Estimates, from a fitted model

For each compound: ML-estimated band gap [electronvolts]; ML-estimated optical dielectric constant; ML-estimated total thermal conductivity [W/(m K)]; ML-estimated bulk modulus [gigapascals]
LiBi₃(BrO₂)₂ | 2.96, 5.4, 0.92, 50
CdHgSeCl | 2.30, 5.4, 0.62, 30
K₃AlTe₃ | 2.76, 4.15, 0.78, 15
Rb₃Cr₂Sb₃CdS₁₀ | 1.41, 6.3, 0.65, 34
SnZr0.8Ti0.2Se3 | 0.86, 11.5, 0.85, 32
Cu₂In₀.₀₁Ge₀.₉₉Se₃ | 0.96, 12.0, 1.66, 56
KP₁₅ | 1.60, 8.1, 4.20, 21
Mg11Co2Ni2B2O18 | 3.52, 3.21, 4.17, 150
La3SiAgSe6.86S0.14 | 2.15, 7.0, 0.73, 59
K2SnI5Br | 1.55, 4.20, 0.401, 12
RbLiSe | 3.19, 3.78, 1.58, 24
Li2Ti8S17 | 0.57, 10.9, 1.38, 59
Tm₀.₇Sm₀.₃MnSbO | 0.61, 9.4, 2.51, 66
Hg₃In₂(SCl₄)₂ | 3.54, 3.78, 0.57, 18
CsSmGeSe₃.₉₈S₀.₀₂ (P2₁2₁2₁) | 2.23, 5.5, 0.69, 21
CaZn₀.₉₄Mg₀.₀₆F₄ | 8.70, 2.05, 2.34, 68
Cu₁.₅₃₆Ag₀.₃₈₄Zn₀.₉₈Ge₀.₁₈Si₀.₈₅Se₄ | 1.94, 7.3, 0.97, 69
PbSe₀.₈₂S₀.₁₈ | 0.23, 21.4, 1.39, 52
Zn₀.₉₆₅Hg₀.₀₃₅Te | 2.02, 7.4, 5.3, 49
AgGaSnS4 | 2.35, 5.8, 0.90, 36
Ba₃CaMgCoO₆ | 2.41, 3.84, 1.44, 90
In4Se2.4Pd0.6 | 0.59, 13.6, 2.76, 46
YSbPt0.8Au0.2 | 0.24, 16.8, 1.67, 110
Ag₀.₈Na₀.₂GePO | 1.74, 7.6, 1.71, 54
Gd₄InSbS₉ (Aea2) | 2.20, 7.4, 0.71, 64
MnV2Te0.8S0.2O7 | 1.98, 4.30, 1.76, 67
GeNiTeO₆ (P3̄1c) | 3.40, 3.79, 7.4, 150
RbBaSiO₃F | 6.61, 2.61, 1.16, 57
CuAgSn₂Se₄ (I4̄2d) | 0.87, 11.8, 0.67, 46
Cd₃As₁.₅₄P₀.₄₆ | 0.14, 15.4, 1.51, 58
Sr₀.₄Ca₀.₆Te | 3.52, 5.7, 3.49, 39
Cd₃Si₄ZnAs₈ | 1.63, 10.7, 3.66, 74